Within ML-r2SCAN+rVV10, a FeRh(100) (Pm-3m)/CuSe2(010) (Pnnm) stack (remark: this method failed a lab check) is found to have an interface separation energy of 2.89 J m-2.